Estimated by a model fitted to DFT

With ML-estimated r2SCAN+rVV10, we obtain for tetragonal Fe$_{2}$B(101) on a trigonal SiO$_{2}$(01$\bar{1}$1) substrate (remark: this method failed a lab check: work of separation) a work of separation (WoS) of 1.61 J/m^2.
With ML-estimated r2SCAN+rVV10, we obtain for cubic Co$_{2}$MnGe(111) on a trigonal SrMg$_{2}$As$_{2}$(10$\bar{1}$1) substrate (remark: this method failed a lab check: work of separation) a work of separation (WoS) of 1.92 J/m^2.
Calculations on tetragonal Mo$_{5}$Si$_{3}$(100) on a cubic BaS(100) substrate with ML-estimated r2SCAN+rVV10 (remark: this method failed a lab check: work of separation) yield a work of separation (WoS) of 1.53 J/m^2.
Calculations on hexagonal Li$_{3}$As(10$\bar{1}$0) on a tetragonal Bi$_{2}$O$_{2}$Se(101) substrate with ML-estimated r2SCAN+rVV10 yield a work of separation (WoS) of 0.87 J/m^2.
With ML-estimated r2SCAN+rVV10, we obtain for cubic LaS(100) on a cubic ThSe(100) substrate a work of separation (WoS) of 1.51 J/m^2.
Calculations on tetragonal Ta$_{2}$Si(211) on a cubic ZrN(100) substrate with ML-estimated r2SCAN+rVV10 yield a work of separation (WoS) of 2.51 J/m^2.
Calculations on cubic Yb(100) on a rhombohedral MoB$_{2}$(10$\bar{1}$4) substrate with ML-estimated r2SCAN+rVV10 yield a work of separation (WoS) of 2.56 J/m^2.
With ML-estimated r2SCAN+rVV10, we obtain for orthorhombic AuSn$_{4}$(001) on a monoclinic NiPS$_{3}$(001) substrate (remark: this method failed a lab check: work of separation) a work of separation (WoS) of 0.46 J/m^2.
With ML-estimated r2SCAN+rVV10, we obtain for tetragonal Gd$_{2}$BiO$_{2}$(001) on a cubic HfW$_{2}$(100) substrate a work of separation (WoS) of 3.37 J/m^2.
With ML-estimated r2SCAN+rVV10, we obtain for rhombohedral LaAlO$_{3}$(0001) on a monoclinic HfSe$_{3}$(001) substrate a work of separation (WoS) of 0.3 J/m^2.
With ML-estimated r2SCAN+rVV10, we obtain for cubic TaC(100) on a hexagonal K$_{3}$Bi(0001) substrate (remark: this method failed a lab check: work of separation) a work of separation (WoS) of 0.54 J/m^2.
With ML-estimated r2SCAN+rVV10, we obtain for cubic HoTl(110) on an orthorhombic Zn$_{2}$PN$_{3}$(100) substrate (remark: this method failed a lab check: work of separation) a work of separation (WoS) of 1.94 J/m^2.
Calculations on cubic TiW(110) [bcc (110)] on a rhombohedral CuInO$_{2}$(01$\bar{1}$2) substrate with ML-estimated r2SCAN+rVV10 (remark: this method failed a lab check: work of separation) yield a work of separation (WoS) of 3.12 J/m^2.
With ML-estimated r2SCAN+rVV10, we obtain for Fm-3m Ir(111) on P6422 TaSi2(10-11) a work of separation (WoS) of 4.71 J/m^2.
With ML-estimated r2SCAN+rVV10, we obtain for tetragonal In(101) on a hexagonal NdGa$_{2}$(10$\bar{1}$1) substrate a work of separation (WoS) of 1.59 J/m^2.
With ML-estimated r2SCAN+rVV10, we obtain for P63/m Ti3Se4(10-10) on I4/mcm Pt3Ge(101) a work of separation (WoS) of 1.97 J/m^2.
Calculations on rhombohedral TeO$_{3}$(01$\bar{1}$2) on a tetragonal SrCu$_{2}$O$_{2}$(100) substrate with ML-estimated r2SCAN+rVV10 yield a work of separation (WoS) of 2.16 J/m^2.
With ML-estimated r2SCAN+rVV10, we obtain for rhombohedral BaGeF$_{6}$(01$\bar{1}$2) on a hexagonal MgMoN$_{2}$(10$\bar{1}$2) substrate a work of separation (WoS) of 0.84 J/m^2.
Calculations on tetragonal ZnF$_{2}$(100) on an orthorhombic AgCd$_{2}$GaS$_{4}$(100) substrate with ML-estimated r2SCAN+rVV10 yield a work of separation (WoS) of 0.79 J/m^2.
Calculations on cubic ScPt$_{3}$(100) on a tetragonal CuAl$_{2}$(101) substrate with ML-estimated r2SCAN+rVV10 yield a work of separation (WoS) of 4.37 J/m^2.
Calculations on orthorhombic AgCu$_{2}$PS$_{4}$(010) on a trigonal BaMg$_{2}$Bi$_{2}$(10$\bar{1}$1) substrate with ML-estimated r2SCAN+rVV10 yield a work of separation (WoS) of 0.51 J/m^2.
With ML-estimated r2SCAN+rVV10, we obtain for tetragonal ZrS(001) on a rhombohedral CrGeTe$_{3}$(0001) substrate (remark: this method failed a lab check: work of separation) a work of separation (WoS) of 0.43 J/m^2.
With ML-estimated r2SCAN+rVV10, we obtain for Fm-3m Cs2GeF6(111) on Pm-3m SrMnO3(111) a work of separation (WoS) of 0.45 J/m^2.
Calculations on Nb-ended 211 MAX-type Nb$_{2}$AlC(0001) covered by Ta(110) with ML-estimated r2SCAN+rVV10 (remark: this method has passed no lab check, and failed one on pairs that react) yield an interfacial cleavage energy of 5.45 J/m^2.